Machine-learning estimates, not calculations

film of L12 Ni3Si(111) on orthorhombic LaRh(010) | surrogate r²SCAN+rVV10 | ideal work of separation (W_sep) 2.68 J/m2